Estimated by a model fitted to DFT

surrogate r2SCAN predicts that Mn atom at an interstitial site carrying total charge +1 in zinc-blende ZnTe has an energy barrier for diffusion (excluding formation) of 0.62 eV.

ML-r2SCAN predicts that Pt atom at an interstitial site in the +2 charge state in wurtzite BeO has a migration barrier of 1.74 eV.

surrogate r2SCAN predicts that vacancy-mediated C_O (V_O partner) in the -2 charge state in ZrO2 (P42/nmc) (tetragonal) has a migration enthalpy of 2.67 eV.

estimated HSE06 predicts that interstitial Co next to interstitial Na in wurtzite AlN (remark: shallow levels aren't counted) has a E(0/-1) − E_VBM of 5.52 eV.

ML-predicted HSE06 predicts that an extra, interstitial manganese atom beside boron on the gallium site in wurtzite GaN has a binding energy (attraction positive) for B_Ga(0) + Mn_i(+2) → B_Ga–Mn_i(+2) of 1.23 eV.

estimated HSE06 gives interstitial Bi diffusion in BN (P63/mmc) (hexagonal, charge +3) a long-range migration barrier of 0.84 eV.

estimated HSE06 predicts that the 1NN complex of substitutional Ca on the Zr site with one Ti atom in place of a host Zr atom in HfZrO4 (Pc) (an ordered alloy) has an association energy for Ca_Zr(-2) + Ti_Zr(0) → Ca_Zr–Ti_Zr(-2) of 0.23 eV.

ML-HSE06 predicts that a complex of substitutional S on the Si sublattice and a Fe atom at an interstitial site in diamond cubic Si has a neutral complex dissociation energy of 0.96 eV.

surrogate HSE06 gives the Cl_O-P_Zn pair in B4 ZnO a binding energy at E_F = the conduction band's bottom of -0.47 eV.

ML-predicted HSE06 gives substitutional N on the O site as a nearest neighbour of the Cl_O substitutional defect in Si2N2O (Cmc21) a binding energy of the +1 complex of 0.05 eV.

ML-predicted HSE06 predicts that the nearest-neighbour configuration of In at a site normally held by Ga and the Ge-on-Ga substitution in ZB GaAs has a pair binding energy (Ge_Ga(+1) + In_Ga(0) → Ge_Ga–In_Ga(+1)) of 0 eV.

ML-estimated HSE06 gives the nearest-neighbour configuration of an extra Al atom between lattice sites and an interstitial K atom in α-Al2O3 (remark: shallow levels aren't counted) a (+4/+2) level measured from the valence band maximum of 5.3 eV.

ML-predicted HSE06 gives vacancy-mediated Mn_Sc (V_Sc partner) in the -1 charge state in Sc2O3 (bixbyite) a rate-limiting migration barrier of 2.96 eV.

estimated HSE06 gives substitutional F on the O site paired with Lu substituting for Al at nearest-neighbour distance in rhombohedral LaAlO3 a Fermi-level-dependent binding energy at mid-gap of 0.18 eV.

ML-HSE06 gives an extra, interstitial O atom beside a Ga vacancy in beta-Ga2O3 (C2/m) a binding energy (positive if they attract) (v_Ga(-3) + O_i(0) → v_Ga–O_i(-3)) of 0.78 eV.

ML-estimated HSE06 gives the nearest-neighbour configuration of an interstitial Co atom and N on the O sublattice in InGaZnO4 (P2/m) (an ordered alloy) a binding energy (positive if they attract) (N_O(0) + Co_i(+2) → N_O–Co_i(+2)) of 0.47 eV.

estimated HSE06 gives the nearest-neighbour pair of N substituting for O and the C_O substitutional defect in rutile TiO2 a reaction energy gain for C_O(+6) + N_O(-1) → C_O–N_O(+5) of 1.5 eV.

estimated HSE06 predicts that a nearest-neighbor pair of a Ge_Si substitution and Al replacing a C atom in 3C-SiC (F-43m) (remark: shallow levels aren't counted) has a thermodynamic +2/+1 level above the valence band of 0.39 eV.

ML-predicted HSE06 gives phosphorus in place of one silicon atom beside cadmium substituting for silicon in beta-Si3N4 (P63/m) (remark: shallow levels aren't counted) a location of ε(+1/0) above the valence band edge of 0.29 eV.

ML-HSE06 gives interstitial Be next to interstitial Na in low quartz (SiO2) a binding energy for E_F pinned at mid-gap of -1.36 eV.

estimated HSE06 gives an extra Mn atom between lattice sites directly beside substitutional Sn on the Hf site in monoclinic HfO2 an energy released by the reaction Sn_Hf(0) + Mn_i(+1) → Sn_Hf–Mn_i(+1) of 0.28 eV.

ML-predicted HSE06 gives the Be_In-Na_In complex in bixbyite In2O3 (Ia-3) (remark: shallow levels aren't counted) a -2/-3 level, VBM-referenced of 2.22 eV.

ML-HSE06 predicts that the first-neighbour pair formed by one K atom in place of a host W atom and the As-on-W substitution in bulk 2H-WSe2 has an energy gain upon As_W(-1) + K_W(-1) → As_W–K_W(-2) of 0.71 eV.

estimated HSE06 predicts that diffusing S interstitials in charge state -2 in GeO2 (rutile) has a hopping barrier for long-range diffusion of 0.67 eV.

ML-estimated HSE06 gives the first-neighbour pair formed by a single Sc atom replacing Cu and the Ba-on-Cu substitution in cuprite Cu2O (remark: shallow levels aren't counted) a +2/+1 level relative to the VBM of 1.1 eV.

surrogate HSE06 predicts that the C_B-H_i complex in zinc-blende BAs (remark: shallow levels aren't counted) has a E(+1/0) − E_VBM of 0.07 eV.

estimated r2SCAN gives Cr migration by the interstitial mechanism in ZnSe (F-43m) (zinc-blende, charge +3) a kinetic barrier to long-range diffusion of 1.1 eV.

estimated HSE06 predicts that the Te_P-K_i pair in zinc-blende GaP (F-43m) (remark: shallow levels aren't counted) has a ε(+2/0) above the valence band maximum of 2.18 eV.

ML-predicted HSE06 predicts that the 1NN complex of Mg occupying one Ga site with the Ga_i defect in zinc-blende GaSb (F-43m) has a binding energy of the complex formed via Mg_Ga(-1) + Ga_i(+3) → Mg_Ga–Ga_i(+2) of 1.07 eV.

ML-estimated HSE06 predicts that the Ge_Zn-H_i complex in cubic ZnS has a binding energy associated with Ge_Zn(0) + H_i(-1) → Ge_Zn–H_i(-1) of 0.54 eV.

ML-predicted r2SCAN predicts that Mo_Si bound to a nearest-neighbour Si vacancy in TiSi2 (C54) has a kinetic barrier to long-range diffusion of 1.67 eV.

surrogate HSE06 gives the In_Mo-O_S pair in bulk 2H-MoS2 (remark: shallow levels aren't counted) a -1/-2 thermodynamic level below the CBM of 0.91 eV.